Task: estimate the ML-r2SCAN+rVV10 result for rhombohedral Ga2O3(01-12) deposited on cubic GaAs(110) (remark: this method failed a lab check).
Answer: work of separation W_sep 0.84 J m-2